- Na8Tl3Ta2O6F9 [P2]: ML-DD-RSH-CAM with spin-orbit coupling predicted band gap 5.02 eV
- GaGeO3 [P-31m], at 300 K: ML-r2SCAN isotopically pure lattice thermal conductivity 28.0 W/(m K)